Q: What does ML-HSE06 give for Na2MnSiS4 (I-42m)?
A: The estimated direct gap E_g^dir is 3.72 eV.

Task: estimate the ML-r2SCAN result for trigonal Si₈Sb₆As₈Te₉ (#149).
Answer: phonon free energy at 200 K 0.6 meV atom⁻¹

Q: What does ML-r2SCAN give for tetragonal SnCa₃NaSe₃ (#111)?
A: The Young's modulus E is 57 GPa.

Q: What does ML-r2SCAN give for orthorhombic Pt₂PdCu₉O₃ (#62)?
A: The spin-orbit-corrected cohesive energy E_coh is 4.18 eV per atom.

Q: What does ML-r²SCAN with HSE06 band edges give for In on Cd's site in CdGeP2 (I-42d) (in the growth that favours it most) (remark: further charges may be stable)?
A: The defect formation energy at the valence band maximum (q = 0) is 1.04 eV.

Task: estimate the ML-r2SCAN result for tetragonal AlSrBaHO₃ (#139).
Answer: hole density-of-states effective mass 2.80 m0

Q: What does ML-r2SCAN give for orthorhombic SnBi₂Co₂RhY₃ (#38)?
A: The energy of cohesion is 4.49 eV per atom.

Q: What does ML-r2SCAN give for rhombohedral AgPt₃Mg₂ (#166)?
A: The imaginary part of the interband dielectric function at 0.75 eV is 46.9.